Machine-learning estimates, not calculations

crystal & theory & W$_{sep}$ [J m⁻²] \\
\hline
Fm-3m Au(100) on Pnma PtSi(011) & ML-estimated r²SCAN+rVV10 & 2.4 \\